In place of calculations or measurements, all entries below give a machine-learned model's estimate of what the named method would yield. Some random noise has been added.

We report the surrogate DFT-HSE06 E_bind (positive if bound) for neutral defects for the complex formed by Ru in an interstitial position and Au on the Ge site in zinc-blende SiGe (F4̄3m, ordered alloy) as 1.1 eV.
The surrogate DFT-HSE06 interstitial detachment energy (cost of moving the added interstitial far from the cluster, all species neutral) for silicon containing Mn at an interstitial site attached to a vacant site bordered by four In in substitutional positions is 1.6 eV.
Entry for La on Ge's site next to Sc on Ge's site in zinc-blende SiGe (F-43m, an ordered alloy): surrogate DFT-HSE06 binding energy (positive if they attract) (between neutral defects) = 1.57 eV.
This section concerns interstitial S trapped by a vacant site bordered by three Be in substitutional positions in elemental silicon-I (remark: all defects neutral), whose interstitial-to-cluster binding energy in surrogate DFT-HSE06 is about 5.8 eV.
Method: surrogate DFT-HSE06; property: total association energy (energy released when the vacancy and all dopants come together, all species neutral); structure: the vacancy-centred ZnBiV cluster in Ge; value: 2.5 eV.
If you need the binding energy (positive if they attract) (between neutral defects) for Cr on Si's site next to interstitial Mn in zinc-blende SiGe (F-43m, an ordered alloy), surrogate DFT-HSE06 gives 2.47 eV.
The surrogate DFT-HSE06 interstitial-to-cluster binding energy for a cluster of two Bi substituted next to a vacancy in diamond-cubic germanium (Fd-3m, cubic) with the Cr_i defect attached (remark: all defects neutral) is 1.5 eV.
The value we adopt for the surrogate DFT-HSE06 trapping energy (energy released when the neutral cluster binds one more neutral interstitial) of an extra vanadium atom between lattice sites attached to a vacancy whose nearest neighbours include three As in Ge is 2.78 eV.
[surrogate DFT-HSE06] The binding energy (positive if they attract) (between neutral defects) for a nearest-neighbor Na_Si–Mo_Si pair in elemental silicon (Si) is 1.9 eV.
Result for a manganese-on-germanium substitution adjacent to a cadmium-on-germanium substitution in zinc-blende SiGe (an ordered alloy), surrogate DFT-HSE06 level, complex binding energy (neutral pair from neutral constituents, energy released on pairing): 1.0 eV.
For diamond-cubic Ge containing a single Au interstitial attached to the P3V complex, we find the surrogate DFT-HSE06 attachment energy (one extra neutral interstitial joining a neutral cluster, positive if bound) to be 3.9 eV.
The binding energy Eb (neutral pair from neutral constituents, positive means attraction) that surrogate DFT-HSE06 assigns to the Ru-Ti pair (Ru(Si)–Ti(i)) in Si-I is 1.81 eV.
Applied to the (Ni_Si–Ca_Si) defect complex in diamond cubic Si, surrogate DFT-HSE06 gives the binding energy (positive if they attract) (between neutral defects) as about 1.7 eV.
